Estimates for ideal, clean interfaces

ML-estimated r²SCAN+rVV10 gives P-3m1 Er2O2Se(0001) on P41212 SiO2(101) an ideal work of separation (W_sep) of 2.32 J/m².
ML-estimated r²SCAN+rVV10 gives cubic MnO(100) grown on cubic BaTe(100) an ideal work of separation (W_sep) of 0.62 J/m².
ML-estimated r²SCAN+rVV10 predicts that C2/m Sr2Ru3O10(10-1) on Cmc21 Cs2S3(010) (remark: this method failed a lab check: work of separation) has an ideal work of separation (W_sep) of 0.63 J/m².
ML-estimated r²SCAN+rVV10 predicts that tetragonal Ni3P(110) grown on cubic TiRu(110) has an ideal work of separation (W_sep) of 3.96 J/m².